# Machine-learning estimates for materials that may not exist (not first-principles results)

Calculations on amorphous Y36As36La28 oxynitride with 15% N with an ML model of a learned potential yield a dens. of 5.18 g cm⁻³. Calculations on AuPb2 on AlGaN2(000-1) with ML-r²SCAN yield an interface energy of 1.94 J/m2.